Rough figures, taken from calculations and perturbed at random

Compound & Case & Theory & Result \\
\hline
zinc-blende SiC & substitutional O on the C sublattice next to a H_i interstitial & approximate HSE06 & stabilization energy of the pair in O_C(+2) + H_i(+1) → O_C–H_i(+3) -1.04 eV \\
monoclinic HfO2 & Si-on-Hf substitution next to a single C atom replacing O & approximate HSE06 & binding energy (positive if they attract) (C_O(+2) + Si_Hf(0) → C_O–Si_Hf(+2)) 3.08 eV \\
Hf0.5Zr0.5O2 in hafnia's polar orthorhombic form, with Hf and Zr in alternate (001) planes & W-on-Hf substitution in the first coordination shell of a single O interstitial & approximate HSE06 & binding energy (positive if they attract) (W_Hf(+2) + O_i(-2) → W_Hf–O_i(0)) 0.74 eV \\